Learned estimates of DFT results for known or invented materials (not simulated directly)

La₄Bi₂S₉(201) surface (Pnma), from the bulk band edges by ML-r2SCAN+rVV10 => E_vac − E_VBM 5.52 eV
PtGeSe(100) surface (Pca2₁), from the bulk band edges by ML-DFT-r2SCAN => E_vac − E_VBM 5.56 eV
InSb(110) surface (F4̄3m), from the bulk band edges by ML-r2SCAN+rVV10 => E_vac − E_VBM 4.71 eV
In2Al3N5 (P21), (10-1) surface, from the bulk band edges by ML-DFT-HSE06 => E_vac − E_VBM 6.13 eV
Mg₃P₂(110) surface (Pbcm), from the bulk band edges by ML-r2SCAN+rVV10 => E_vac − E_VBM 4.53 eV
Tl₃YS₃(001) surface (P2₁/m), from the bulk band edges by ML-DFT-HSE06 => E_vac − E_VBM 4.50 eV
C₁₆H₁₃ClO₃(011̄) surface (P1), from the bulk band edges by ML-DFT-HSE06 => E_vac − E_VBM 5.99 eV
CsAlF₄(001) surface (Pnma), from the bulk band edges by ML-DFT-HSE06 => E_vac − E_VBM 9.05 eV